compound, symmetry, system, theory, remark, result
"junction between CaTiO3 and NaTaO3, pseudomorphic on LSAT(001)", -, -, an ML model of a dielectric-dependent hybrid + spin-orbit coupling, this method failed a lab check, conduction band offset E_c(second layer) − E_c(first layer) 0.2 eV
SrCa2P2, P-3m1, (0001) surface, ML-r2SCAN+rVV10, -, surface energy 0.7 J/m2